Surrogate-model predictions

cubic BaS(100)/orthorhombic LiC(011) junction / estimated r2SCAN+rVV10 / work of separation W_sep 0.49 J m⁻²
Pm-3n W(111) on P21/m Pt6Si5(001) / estimated r2SCAN+rVV10 / work of separation W_sep 5.22 J m⁻²
Pt3Sn(111)/SiO2(100) (rutile type) interface / estimated r2SCAN+rVV10 (remark: this method failed a lab check: a work of adhesion's change between two substrates) / work of separation W_sep 0.43 J m⁻²
cubic Pb(100)/cubic NaF(100) junction / estimated r2SCAN+rVV10 (remark: this method failed a lab check: work of separation) / work of separation W_sep 0.24 J m⁻²
P6/mmm SrPd5(0001) on R3m Sb2TeSe2(0001) / estimated r2SCAN+rVV10 (remark: this method failed a lab check: work of separation) / work of separation W_sep 1.53 J m⁻²
hexagonal YCo5(0001)/cubic Cu2O(110) junction / estimated r2SCAN+rVV10 (remark: this method failed a lab check: work of separation) / work of separation W_sep 2.43 J m⁻²
Au(001)/rutile-structured ZnF2(100) interface / estimated r2SCAN+rVV10 (remark: this method has passed no lab check, and failed one on pairs that react) / work of separation W_sep 0.42 J m⁻²
rhombohedral AlF3(10-11)/rhombohedral RhF3(0001) junction / estimated r2SCAN+rVV10 / work of separation W_sep 1.07 J m⁻²
I4/mcm TiSb2(110) on Cmcm ZrSi(001) / estimated r2SCAN+rVV10 / work of separation W_sep 2.11 J m⁻²
Sr(001)/wurtzite-structured GaN(11−20) interface / estimated r2SCAN+rVV10 (remark: this method failed its lab check) / work of separation W_sep 1.58 J m⁻²
V(110) on TiO2(001) (anatase structure) / estimated r2SCAN+rVV10 (remark: this method failed a lab check: a work of adhesion's change between two substrates) / work of separation W_sep 2.99 J m⁻²
hexagonal Ti(0001)/cubic Cu(110) junction / estimated r2SCAN+rVV10 / work of separation W_sep 4.12 J m⁻²
I4/m Ti5Se4(100) on Fm-3m Cs2SnCl6(111) / estimated r2SCAN+rVV10 (remark: this method failed a lab check: work of separation) / work of separation W_sep 0.44 J m⁻²
P-62m Pd2Si(10-10) on I4/mmm NbGa3(101) / estimated r2SCAN+rVV10 / work of separation W_sep 3.12 J m⁻²
tetragonal La2BiO2(101)/cubic RuAl(111) junction / estimated r2SCAN+rVV10 / work of separation W_sep 2.67 J m⁻²
P3112 V6C5(0001) on R-3m Bi4Te3(10-14) / estimated r2SCAN+rVV10 (remark: this method failed a lab check: work of separation) / work of separation W_sep 1.78 J m⁻²
cubic Pt(111)/cubic Ni(110) junction / estimated r2SCAN+rVV10 / work of separation W_sep 4.58 J m⁻²
cubic TaN(100)/tetragonal SrGa4(112) junction / estimated r2SCAN+rVV10 / work of separation W_sep 1.59 J m⁻²
Cmcm NiB(110) on P63/mmc WSe2(0001) / estimated r2SCAN+rVV10 (remark: this method failed a lab check: work of separation) / work of separation W_sep 0.95 J m⁻²
rhombohedral Al2O3(01-12)/rhombohedral MgCN2(01-12) junction / estimated r2SCAN+rVV10 / work of separation W_sep 0.95 J m⁻²
hexagonal Ru(10-11)/cubic K2S(111) junction / estimated r2SCAN+rVV10 (remark: this method failed a lab check: work of separation) / work of separation W_sep 0.72 J m⁻²
cubic SrS(100)/rhombohedral Ca2PI(10-14) junction / estimated r2SCAN+rVV10 / work of separation W_sep 1.03 J m⁻²
Pb(111) on KBr(110) (rock salt structure) / estimated r2SCAN+rVV10 (remark: this method failed a lab check: a work of adhesion's change between two substrates) / work of separation W_sep 0.3 J m⁻²
I4/mcm Zr2Ni(101) on Pm-3m YPt3(100) / estimated r2SCAN+rVV10 / work of separation W_sep 5.3 J m⁻²